Machine-learning estimates, not calculations

## TmAu(100)/LaPb3(100) stack
ML-estimated r2SCAN+rVV10 results
work of separation: 2.34 J m⁻²

## KAuO2(001)/Bi2O3(010) stack
ML-estimated r2SCAN+rVV10 results
work of separation: 0.25 J m⁻²

## LaMg3(110)/GaP(110) stack
ML-estimated r2SCAN+rVV10 results
remark: this method failed a lab check: work of separation
work of separation: 1.86 J m⁻²

## β-Co(111)/LaLuO3(001) stack
ML-estimated r2SCAN+rVV10 results
remark: this method failed a lab check: work of separation
work of separation: 1.55 J m⁻²

## Fm-3m NbC(100) on Fd-3m Ge(100)
ML-estimated r2SCAN+rVV10 results
remark: this method failed a lab check: work of separation
work of separation: 1.32 J m⁻²

## Fm-3m PrH2(111) on Pmn21 Ag3PS4(010)
ML-estimated r2SCAN+rVV10 results
remark: this method failed a lab check: work of separation
work of separation: 1.39 J m⁻²

## ScSi(001)/monoclinic HfZrO4(001) [ferroelectric hafnia (100)] stack
ML-estimated r2SCAN+rVV10 results
remark: this method failed a lab check: work of separation
work of separation: 1.47 J m⁻²

## cubic TaN(100)/Mo5Si3(101) stack
ML-estimated r2SCAN+rVV10 results
work of separation: 3.18 J m⁻²

## Fm-3m ZrB12(110) on Fm-3m Co2MnSn(110)
ML-estimated r2SCAN+rVV10 results
work of separation: 3.73 J m⁻²

## Pnma LaRhO3(001) on P-43m Cu3VSe4(110)
ML-estimated r2SCAN+rVV10 results
work of separation: 1.27 J m⁻²

## Pt2B(0001)/Ti3SiC2(0001) stack
ML-estimated r2SCAN+rVV10 results
work of separation: 6.07 J m⁻²

## Zn(10-10)/TeO3(01-12) stack
ML-estimated r2SCAN+rVV10 results
remark: this method failed a lab check: work of separation
work of separation: 3.33 J m⁻²

## TiRe(110)/HfB2(0001) stack
ML-estimated r2SCAN+rVV10 results
work of separation: 6.16 J m⁻²

## YSi(010)/monoclinic MoTe2(001) stack
ML-estimated r2SCAN+rVV10 results
work of separation: 1.28 J m⁻²

## CuBSe2(101)/cubic ZnS(110) stack
ML-estimated r2SCAN+rVV10 results
work of separation: 0.5 J m⁻²

## Hf5Ge3(10-11)/Zr5Al3C(10-11) stack
ML-estimated r2SCAN+rVV10 results
work of separation: 4.05 J m⁻²

## NbIr3(110)/Ba2ZnAs2(010) stack
ML-estimated r2SCAN+rVV10 results
remark: this method failed a lab check: work of separation
work of separation: 2.16 J m⁻²

## LaRu2(111)/ZrB12(111) stack
ML-estimated r2SCAN+rVV10 results
work of separation: 4.85 J m⁻²

## TiAl(101)/Mg2GeO4(111) stack
ML-estimated r2SCAN+rVV10 results
remark: this method failed a lab check: work of separation
work of separation: 3.2 J m⁻²

## CuSe2(001)/Ni(111) stack
ML-estimated r2SCAN+rVV10 results
work of separation: 2.66 J m⁻²

## RbNdO2(10-14)/AlAs(110) stack
ML-estimated r2SCAN+rVV10 results
work of separation: 0.71 J m⁻²

## Fd-3m LaNi2(110) on P21/m Zn3Mo2O9(001)
ML-estimated r2SCAN+rVV10 results
remark: this method failed a lab check: work of separation
work of separation: 1.67 J m⁻²

## P63/mcm Mn5Ge3(10-10) on P63/mmc Ti(0001)
ML-estimated r2SCAN+rVV10 results
work of separation: 3.87 J m⁻²

## Ti5Al2C3(0001)/CuAl2(101) stack
ML-estimated r2SCAN+rVV10 results
work of separation: 3.69 J m⁻²

## Pmn21 WTe2(001) on F-43m GaN(111)A
ML-estimated r2SCAN+rVV10 results
remark: this method failed a lab check: work of separation
work of separation: 0.77 J m⁻²

## Au(110)/TiH2(101) stack
ML-estimated r2SCAN+rVV10 results
work of separation: 2.01 J m⁻²

## MoB(001)/Sr2NI(10-14) stack
ML-estimated r2SCAN+rVV10 results
remark: this method failed a lab check: work of separation
work of separation: 1.19 J m⁻²

## Ni3P(100)/TiPtGe(110) stack
ML-estimated r2SCAN+rVV10 results
remark: this method failed a lab check: work of separation
work of separation: 3.4 J m⁻²

## P63/mmc Cd(0001) on Cmce FeSi2(110)
ML-estimated r2SCAN+rVV10 results
remark: this method failed a lab check: work of separation
work of separation: 1.49 J m⁻²

## Fd-3m LaMg2(110) on Fm-3m Al(111)
ML-estimated r2SCAN+rVV10 results
work of separation: 2.01 J m⁻²

## BaNb4O6(100)/VB(111) stack
ML-estimated r2SCAN+rVV10 results
work of separation: 3.44 J m⁻²

## ZrMo2(100)/rhombohedral LaAlO3(01-12) stack
ML-estimated r2SCAN+rVV10 results
remark: this method failed a lab check: work of separation
work of separation: 2.71 J m⁻²